* PtTe/1L-PtTe2 junction: ML-r²SCAN+rVV10 unrelaxed interfacial cleavage energy 0.45 J/m²